Ag$_{2}$WS$_{4}$ (space group I$\bar{4}$2m); ML-r²SCAN+rVV10; lattice vibrational free energy at 50 K 35.5 meV atom⁻¹
BiSbTe$_{3}$ (space group P2$_{1}$/m); ML-r²SCAN+rVV10; lattice vibrational free energy at 50 K 13.1 meV atom⁻¹
Cu$_{3}$(TeO$_{3}$)$_{2}$(OH)$_{2}$ (space group P2$_{1}$/c); ML-DFT (r2SCAN); lattice vibrational free energy at 50 K 97.1 meV atom⁻¹
Sc$_{2}$Zn$_{17}$ (space group R$\bar{3}$m); ML-DFT (r2SCAN); lattice vibrational free energy at 50 K 26.4 meV atom⁻¹
Mn$_{3}$O$_{2}$S (space group Amm2); ML-DFT (r2SCAN); lattice vibrational free energy at 50 K 46.7 meV atom⁻¹
Ca2CuRh3O8 (space group P-421c); ML-DFT (r2SCAN); lattice vibrational free energy at 50 K 66.2 meV atom⁻¹
Ca$_{3}$(ZrO$_{3}$)$_{2}$(OH)$_{2}$ (space group P2$_{1}$/c); ML-DFT (r2SCAN); lattice vibrational free energy at 50 K 91.8 meV atom⁻¹
Ti$_{3}$MgC$_{4}$ (space group Pm$\bar{3}$m); ML-DFT (r2SCAN); lattice vibrational free energy at 50 K 78.7 meV atom⁻¹